These calculated values have been blurred a little, so none is exact

Within approximate HSE06, the N_O substitutional defect and substitutional La on the Zr site on neighbouring sites in monoclinic ZrO2 is found to have a binding energy (positive if they attract) (La_Zr(-1) + N_O(+2) → La_Zr–N_O(+1)) of 1.26 eV.
Sn-site Y with an adjacent Sn vacancy [-5] in SnO2 (rutile) was studied in approximate r2SCAN (remark: r2SCAN's barrier changed by -0.40 eV from the smaller supercell to the larger, so it may not be converged in the cell's size; The guest and the vacancy have formal charges of one sign, so they may repel, and be kept together only by the definition), where its diffusion barrier (in all three dimensions) equals 2.65 eV.
Within approximate r2SCAN, mobile interstitial Ge in the +2 charge state in bulk hexagonal BN is found to have a hopping barrier for long-range diffusion (within the (0 0 1) plane) of 0.56 eV.
Hf on the Al sublattice in the first coordination shell of Y at a site normally held by Al in wurtzite AlN was studied in approximate HSE06, where its energy of the 0/-1 transition below the conduction band bottom equals 0.59 eV.
Within approximate HSE06, Sn on Si's site next to interstitial O in Si-I is found to have a neutral complex dissociation energy of -0.55 eV.
Within approximate HSE06, C on N's site next to P on Si's site in β-Si3N4 is found to have an energy gain upon C_N(+1) + P_Si(+1) → C_N–P_Si(+2) of -0.1 eV.
Within approximate HSE06, Sn on Hf's site next to Sn on Hf's site in monoclinic HfO2 is found to have a pair binding energy for a Fermi level at mid-gap of -0.07 eV.
Vanadium hopping between interstitial positions in ordered crystalline ZnGaInO$_{4}$ (4+ charge state, unpaired electrons: 1) was studied in approximate hybrid DFT (HSE06) (remark: In r2SCAN a form with the displaced host atom further from the guest, or the host further rearranged, lies up to 0.4 eV below the lowest compact form), where its E$_{m}$ along [0 1 0] equals 1.53 eV.